The (K_Ba + Ba_K) defect complex in Ba₂GaGe₂K₂ in Cmcm (charge: 0) was studied in ML-r2SCAN, where its E_f (close antisite pair) equals 0.23 eV.
Within ML-r2SCAN, Fe₃₁IrRh₁₆ in I4₁/acd is found to have a bulk modulus B of 202 GPa.
Within ML-r2SCAN, AgF₈LiTl₂ in P31c is found to have a hole eff. mass of 14.5 m_0.
Within ML-r2SCAN+rVV10 with HSE06 band edges, trigonal SrSb₂O₆(10-12) on top of tetragonal BaO₂(001) is found to have a hole barrier from SrSb₂O₆ into BaO₂ of -1.92 eV.
a Co₂Ru₅(21-37) slab in R-3m was studied in ML-r2SCAN, where its workfunction equals 4.79 eV.
B₆Pt₁₂Sc in Cmc2₁ was studied in ML-r2SCAN, where its plasma frequency equals 3.12 eV.
a Bi₄La₅Se₁₈Tl₃U(1-10) slab in P1 was studied in ML-r2SCAN+rVV10, where its γ_surf equals 0.48 J m-2.
a NiO₃Pb₂(010) slab in Immm (from the bulk band edges) was studied in ML-r2SCAN, where its VBM depth below vacuum equals 4.32 eV.
Ba₃GeO₁₅Ta₄ in Pc was studied in ML-r2SCAN, where its hole eff. mass equals 4.6 m_0.
a C₆H₃CsN₂O₆(01-1) slab in P-1 was studied in ML-r2SCAN+rVV10, where its VBM depth below vacuum equals 5.95 eV.
Cr on Al's site in KAlCr2O8 in C2/m was studied in ML-HSE06 (remark: further charges may be stable), where its transition level ε(0/-) measured from the VBM equals 3.62 eV.
Within ML-r2SCAN, a CMnPdY₂(110) slab in P4/mmm is found to have a workfunction of 2.99 eV.